Surrogate-model predictions

Compound  Theory  Work of separation [J/m²]
YMg(110) deposited on Nb4O5(100)  estimated r2SCAN+rVV10  2.9